Surrogate-model predictions

[surrogate HSE06] 4H-SiC (P63mc), Cl_Si-Sn_Si pair (remark: shallow levels aren't counted): ε(0/-1) referenced to the valence band edge = 2.52 eV
[ML-HSE06] m-HfO2, complex of K at an interstitial site and an extra N atom between lattice sites at nearest-neighbour separation (remark: shallow levels aren't counted): transition level below conduction band (+4/+3) = 4.83 eV
[ML-HSE06] wurtzite GaN (P63mc), Mo on Ga's site next to interstitial N (remark: shallow levels aren't counted): transition level for +1/0 relative to the VBM = 2.13 eV
[ML-predicted HSE06] β-Ga2O3 (C2/m), single Zn atom replacing Ga adjacent to B substituting for Ga: binding energy (positive if they attract) (B_Ga(0) + Zn_Ga(+1) → B_Ga–Zn_Ga(+1)) = 0.54 eV